At the ML-r2SCAN meta-GGA level, AlBa$_2$Zn [R3m] shows a phonon-limited resistivity at 300 K of 77 μΩ cm. At the ML-GGA-PBEsol level, C$_{15}$Hf$_2$Mo$_3$Ta$_{17}$ [C2/m] shows a phonon-limited resistivity at 300 K of 35.0 μΩ cm. According to ML-r2SCAN meta-GGA, Al$_2$C$_{25}$Ta$_6$Zr$_3$ [Immm] has a phonon-limited resistivity at 300 K of 37.7 μΩ cm. At the ML-r2SCAN meta-GGA level, Ca$_2$In$_{14}$Pt$_4$Rh$_2$Ru [Pnma] shows a phonon-limited resistivity at 300 K of 33.5 μΩ cm. At the ML-r2SCAN meta-GGA level, MgRhSi [Pnma] shows a phonon-limited resistivity at 300 K of 26.1 μΩ cm. At the ML-GGA-PBEsol level, VNi3Pt4 [I4/mmm] shows a phonon-limited resistivity at 300 K of 22.7 μΩ cm. According to ML-r2SCAN meta-GGA, half-Heusler CuMgSn has a phonon-limited resistivity at 300 K of 5.5 μΩ cm. At the ML-r2SCAN meta-GGA level, Ta10Ge8Rh2C [Fm-3m] shows a phonon-limited resistivity at 300 K of 151 μΩ cm. At the ML-r2SCAN meta-GGA level, BiCdP [C2] shows a phonon-limited resistivity at 300 K of 75 μΩ cm. According to ML-PBEsol+SOC, Mg$_2$N$_2$Ta [R-3m] has a phonon-limited resistivity at 300 K of 21.2 μΩ cm. At the ML-PBEsol+SOC level, P$_2$RhW [P6$_3$/mmc] shows a phonon-limited resistivity at 300 K of 32.2 μΩ cm. At the ML-r2SCAN meta-GGA level, Mg$_3$PtZn$_4$ [I4/mmm] shows a phonon-limited resistivity at 300 K of 9.6 μΩ cm. According to ML-r2SCAN meta-GGA, B$_9$Re$_2$ScZr$_3$ [Cmcm] has a phonon-limited resistivity at 300 K of 30.5 μΩ cm. At the ML-r2SCAN meta-GGA level, Ga$_2$PtY$_2$ [C2/m] shows a phonon-limited resistivity at 300 K of 67 μΩ cm. At the ML-GGA-PBEsol level, CoSi$_3$ [Pm-3m] shows a phonon-limited resistivity at 300 K of 10.9 μΩ cm. At the ML-r2SCAN meta-GGA level, Ga$_6$La$_5$Ni$_3$ [C2/m] shows a phonon-limited resistivity at 300 K of 142 μΩ cm. At the ML-r2SCAN meta-GGA level, Al$_2$B$_4$CTi$_2$ [P6$_3$/mmc] shows a phonon-limited resistivity at 300 K of 14.6 μΩ cm. At the ML-PBEsol+SOC level, BaTi$_2$ [I4/mcm] shows a phonon-limited resistivity at 300 K of 127 μΩ cm. According to ML-r2SCAN meta-GGA, Ba$_3$I$_7$Sc$_4$ [P-62m] has a phonon-limited resistivity at 300 K of 182 μΩ cm. At the ML-r2SCAN meta-GGA level, Sc2Sb10Te3Au3C [Pmm2] shows a phonon-limited resistivity at 300 K of 64 μΩ cm. At the ML-r2SCAN meta-GGA level, Ba5Ag2Sn2Ge6Pt9 [P1] shows a phonon-limited resistivity at 300 K of 60 μΩ cm. At the ML-GGA-PBEsol level, CoNi$_3$ [I4/mmm] shows a phonon-limited resistivity at 300 K of 2.10 μΩ cm. At the ML-PBEsol+SOC level, InLuPt$_2$ [P6$_3$/mmc] shows a phonon-limited resistivity at 300 K of 24.2 μΩ cm. According to ML-PBEsol+SOC, HfSTe [P4/nmm] has a phonon-limited resistivity at 300 K of 60 μΩ cm. According to ML-r2SCAN meta-GGA, Hf$_2$P$_3$Tm$_2$ [C2/c] has a phonon-limited resistivity at 300 K of 58 μΩ cm. According to ML-r2SCAN meta-GGA, MgSc$_2$ [I4/mcm] has a phonon-limited resistivity at 300 K of 55 μΩ cm. At the ML-PBEsol+SOC level, AgIn$_2$Pt$_2$ [I4/mmm] shows a phonon-limited resistivity at 300 K of 8.0 μΩ cm. At the ML-GGA-PBEsol level, O$_5$Sc$_4$ [R-3] shows a phonon-limited resistivity at 300 K of 38.7 μΩ cm. According to ML-GGA-PBEsol, B$_6$LiMg$_2$ [Cmmm] has a phonon-limited resistivity at 300 K of 7.3 μΩ cm. At the ML-r2SCAN meta-GGA level, Be$_{61}$Fe$_6$La$_4$Si$_7$V [P2] shows a phonon-limited resistivity at 300 K of 65 μΩ cm. At the ML-r2SCAN meta-GGA level, Bi$_2$Sb$_3$ [Cm] shows a phonon-limited resistivity at 300 K of 83 μΩ cm. At the ML-r2SCAN meta-GGA level, Au$_2$PrSi$_2$ [I4/mmm] shows a phonon-limited resistivity at 300 K of 15.9 μΩ cm.